Estimates for ideal, clean interfaces

crystal  functional  remark  work of separation [J/m²]
tetragonal Na2HgO2(001) with a cubic TmMg(100) overlayer  estimated r²SCAN+rVV10  this method failed a lab check: work of separation  1.96
W5Si3-type V5Si3(110) with a tetragonal FePt(100) overlayer  estimated r²SCAN+rVV10  -  4.97